According to ML-DFT (PBEsol), the (100) Be35WC18 surface (Cm, #8) has a surface energy of 1.72 J/m2. At the ML-r2SCAN+D3 level, melt-quenched amorphous Ge–Si–Te (21 at.% Ge, 8 at.% Si and 71 at.% Te) (remark: a learned potential made the glass) shows a formation energy of 0.06 eV/atom. According to ML-HSE06 hybrid DFT, melt-quenched amorphous Si-Al-Ta-O-N (cation ratio Si:Al:Ta = 66:26:8, N/(N+O) = 0.12) (remark: a learned potential made the glass) has a predicted gap with tail states of 4.44 eV. At the ML-r2SCAN with HSE06 band edges level, manganese at the zirconium position (Mn_Zr) in ZnZrN2 (P3m1, #156) (remark: further charges may be stable) shows a transition level above valence band (+1/0) of 0.66 eV. At the ML-r2SCAN+rVV10 with HSE06 band edges level, tin on the magnesium site (Sn_Mg) in ordered MgCuAgSn0.5Ge0.5Sb4 (P1, #1) (in the growth environment that most promotes this defect) (remark: further charges may be stable) shows a formation energy with Fermi level in mid gap of 0.70 eV. According to ML-r2SCAN, quasi-harmonic to first order, GaNbO4 (I41md) has a mean linear thermal expansion at 300 K by r2SCAN of 7.1 10⁻⁶/K. According to ML-r2SCAN+rVV10, In17SiGeAs2P15 (Pna2_1, #33) has a formation energy of -0.32 eV/atom. According to ML-r2SCAN+rVV10, a Pd (100) contact to antimonene monolayer has a unrelaxed work of separation of 2.37 J/m². At the ML-r2SCAN+rVV10 level, Na2O (111)/SiC (111)B [F-43m] (remark: this method failed a lab check) shows a work of separation of 2.09 J/m². According to ML-r2SCAN meta-GGA, Rb5RuO4(OH) (C2/m, #12) has a mean electron effective mass of 8.0 m_e. According to ML-r2SCAN+rVV10, Nb (110)/Si2CN4 (100) (remark: this method failed a lab check) has a work of separation of 2.41 J/m². According to an ML model of a dielectric-dependent hybrid + SOC, the β-AlIn0.5Ga0.5O3/β-Al1.5In0.25Ga0.25O3 heterojunction, (−201) orientation, at the in-plane lattice constant of β-Al1.25Ga0.75O3 (remark: this method failed a lab check) has a hole barrier from the first layer into the second of 0.45 eV. According to ML-r2SCAN+rVV10, the As_Sb + Sb_As antisite pair in ordered InSb0.5As0.5 (P-4m2, #115) (charge: 0) has an energy to exchange two nearby atoms of -0.14 eV. At the ML-r2SCAN meta-GGA level, AuPt4S8 (F-43m, #216) shows a shear modulus of 23.7 GPa. According to ML-r2SCAN meta-GGA, YZrFeBRu (Cm, #8) has a phonon-limited resistivity at 300 K of 73 μΩ cm. At the ML-r2SCAN+rVV10 level, ordered Cs0.5Na2.5Bi (Immm, #71) shows a shear modulus of 8.5 GPa. At the ML-r2SCAN meta-GGA level, Ta8CuAg3 (Pmmm) shows a predicted band gap of 0.00 eV. According to ML-HSE06 hybrid DFT, the (001) Sr7Zr2MnCu2O15 surface (P1, #1) (from the bulk band edges) has an ionization energy of 4.76 eV. At the ML-r2SCAN with HSE06 band edges level, the NbIr3–4H-SiC (000-1) interface (remark: this method failed a lab check) shows an electron barrier of 1.10 eV. At the ML-r2SCAN+rVV10 level, V4MoMn (P4/mmm, #123) shows a bulk modulus of 153 GPa. At the ML-r2SCAN meta-GGA level, Sr3(BO3)As (P6_3/mmc, #194) (300 K) shows an isotopically pure lattice thermal conductivity of 2.95 W/(m K). According to ML-r2SCAN meta-GGA, a-ZrO2 with a crystalline Hf3ZrN4 metal gate (remark: a learned potential made the glass; this method failed a lab check) has an effective work function of 3.46 eV. According to ML-r2SCAN meta-GGA, B in Ni at 600 K has a free energy of segregation to grain boundaries of -1.62 eV. According to ML-HSE06 + SOC, the Si0.0625Ge0.9375/Si0.75Ge0.25 heterojunction, (001) orientation, at the in-plane lattice constant of Si0.5Ge0.5 (remark: this method failed a lab check) has a hole barrier from the first layer into the second of 0.61 eV.